Machine-learning estimates, not calculations

According to ML-estimated DFT-HSE06, a tantalum-on-calcium substitution paired with a tungsten-on-calcium substitution in cubic CaF2 (remark: shallow levels aren't counted) has a (-1/0) acceptor level below the conduction band of 1.49 eV.
At the ML-estimated DFT-r2SCAN level, interstitial titanium diffusion in ZnS [F-43m, cubic] (zinc-blende, q = +2) shows a migration barrier of 1.23 eV.
According to ML-estimated DFT-HSE06, Al on Mg's site next to Cl on O's site in MgO [Fm-3m] (remark: shallow levels aren't counted) has a (+1/+2) double donor level above the valence band of 6.15 eV.
According to ML-estimated DFT-HSE06, a silicon-on-aluminum substitution paired with interstitial lithium in sapphire (Al2O3) has an E_bind (energy released on pairing) for Si_{Al}^• + Li_{i}^• → (Si_{Al}–Li_{i})^•• of -0.36 eV.
At the ML-estimated DFT-HSE06 level, an aluminum-on-lanthanum substitution paired with a carbon-on-oxygen substitution in hexagonal La2O3 [P-3m1, trigonal] (remark: shallow levels aren't counted) shows a (0/+2) transition level below the conduction band of 2.03 eV.
At the ML-estimated DFT-HSE06 level, Mn on Hf's site next to interstitial H in monoclinic HfO2 [P21/c] shows an E_bind (energy released on pairing) for Mn_{Hf}′′′ + H_{i}^• → (Mn_{Hf}–H_{i})′′ of 1.72 eV.
According to estimated DFT-HSE06, a gallium-on-silicon substitution paired with a phosphorus-on-nitrogen substitution in β-Si3N4 [P6_3/m, hexagonal] (remark: shallow levels aren't counted) has a (+1/+2) double donor level above the valence band of 0.6 eV.
According to surrogate DFT-HSE06, substitutional gold paired with substitutional beryllium in diamond (C) has an E_bind (energy released on pairing) for Fermi level at the valence band maximum of 5.55 eV.
At the ML-DFT-HSE06 level, a copper-on-zinc substitution paired with a hafnium-on-zinc substitution in ZnO shows an E_bind (energy released on pairing) for Fermi level in the middle of the gap of 0.14 eV.
According to ML-estimated DFT-HSE06, C on Sc's site next to a vacancy of O in cubic Sc2O3 [Ia-3] (remark: shallow levels aren't counted) has a (-1/0) acceptor level above the valence band of 4.21 eV.
According to ML-predicted DFT-HSE06, substitutional arsenic paired with interstitial cobalt in Si (remark: shallow levels aren't counted) has a (0/+1) donor level above the valence band of 0.85 eV.
According to surrogate DFT-HSE06, Ba on Zr's site next to Sc on Zr's site in monoclinic ZrO2 [P21/c] has an E_bind (energy released on pairing) for neutral pair from neutral constituents of 1.03 eV.
According to surrogate DFT-HSE06, Ti on Ga's site next to interstitial H in zinc-blende GaAs [F-43m] has an E_bind (energy released on pairing) for Fermi level at the conduction band minimum of 0.45 eV.
At the surrogate DFT-HSE06 level, Ca on Si's site next to interstitial O in α-quartz SiO2 [P3221] shows an E_bind (energy released on pairing) for Fermi level in the middle of the gap of 1.36 eV.
According to estimated DFT-r2SCAN, interstitial tungsten diffusion in SnO [P4/nmm, tetragonal] (tetragonal, q = +6) has a migration barrier of 1.58 eV.
At the surrogate DFT-HSE06 level, F on C's site next to interstitial K in 4H-SiC [P63mc] shows an E_bind (energy released on pairing) for F_{C}^•• + K_{i}^• → (F_{C}–K_{i})^••• of -0.24 eV.
At the ML-predicted DFT-HSE06 level, a silicon-on-oxygen substitution paired with interstitial nitrogen in wurtzite BeO shows an E_bind (energy released on pairing) for Fermi level at the valence band maximum of -1.6 eV.
According to ML-DFT-r2SCAN, S migration by the vacancy mechanism in InP [F-43m] (zinc-blende, on P's site, paired with a vacancy of P, charge -2) has a migration barrier of 2.38 eV.
At the estimated DFT-HSE06 level, interstitial tantalum diffusion in YOF [R-3m, rhombohedral] (rhombohedral, q = +5) shows a migration barrier of 2.28 eV.
At the ML-predicted DFT-HSE06 level, a tin-on-gallium substitution paired with a nitrogen interstitial in GaN shows an E_bind (energy released on pairing) for Fermi level at the conduction band minimum of 0.68 eV.
At the estimated DFT-HSE06 level, Mo on B's site next to a vacancy of B in BN [F-43m] shows an E_bind (energy released on pairing) for Fermi level at the valence band maximum of 1.32 eV.
At the surrogate DFT-HSE06 level, a gallium-on-zirconium substitution paired with interstitial manganese in zircon (ZrSiO4) shows an E_bind (energy released on pairing) for neutral pair from neutral constituents of 5.01 eV.
At the ML-DFT-HSE06 level, a calcium-on-tin substitution paired with a sulfur-on-oxygen substitution in rutile SnO2 [P4_2/mnm, tetragonal] shows an E_bind (energy released on pairing) for Ca_{Sn}^× + S_{O}^•• → (Ca_{Sn}–S_{O})^•• of 3.85 eV.
According to ML-predicted DFT-HSE06, As on O's site next to C on N's site in Si2N2O [Cmc21] (remark: shallow levels aren't counted) has a (-1/0) acceptor level above the valence band of 3.02 eV.